Approximate values from a learned model (not simulated directly)

When Tl2PbMo2O8 (space group R-3m) is calculated with ML-r2SCAN, the effective mass of electrons is 1.95 mₑ.

We ran ML-r2SCAN on Cu2MoTe4 (space group I-42m) and found that its effective mass of electrons is 1.16 mₑ.

When Ba2Zn2As2O (space group P63/mmc) is calculated with ML-r2SCAN, the effective mass of electrons is 0.162 mₑ.

When FrTeF6 (space group C2/m) is calculated with ML-r2SCAN, the effective mass of electrons is 5.1 mₑ.

When BaLa4Si3O13 (space group P63) (carriers: electrons) is calculated with ML-HSE06 with spin-orbit coupling where it matters, over all directions, the effective mass of electrons is 5.3 mₑ.

We ran ML-r²SCAN+U on AgMn3O8 (space group Cm) and found that its effective mass of electrons is 4.4 mₑ.

We ran ML-r²SCAN+rVV10 on double perovskite Sr2YTaO6 and found that its effective mass of electrons is 0.81 mₑ.

When RbNaP3 (space group P21) is calculated with ML-r2SCAN, the effective mass of electrons is 0.74 mₑ.

When AgGa(CrO4)2 (space group C2/m) is calculated with ML-r2SCAN, the effective mass of electrons is 2.64 mₑ.

When CaLaMgTaO6 (space group Pc) is calculated with ML-r²SCAN+rVV10, the effective mass of electrons is 2.9 mₑ.

When NaSH (space group Aem2) is calculated with ML-r²SCAN+rVV10, the effective mass of electrons is 0.43 mₑ.

When CoSnN2 (space group I-42d) is calculated with ML-HSE06 with spin-orbit coupling where it matters, over all directions, the effective mass of electrons is 0.187 mₑ.

When P6VO6 (space group R-3) is calculated with ML-r2SCAN, the effective mass of electrons is 3.4 mₑ.

We ran ML-r²SCAN+rVV10 on Li4CdIn2GeTe2S6 (space group P2) and found that its effective mass of electrons is 0.40 mₑ.

We ran ML-r²SCAN+rVV10 on C12H9ClN2O (space group P-1) and found that its effective mass of electrons is 6.3 mₑ.

We ran ML-r2SCAN on ZrSb12F12 (space group C2/m) and found that its effective mass of electrons is 0.48 mₑ.